crystal; space group; case; theory; work function [eV]
Ca5SbTe4; I4/mmm; (110) surface; ML-r²SCAN; 4.05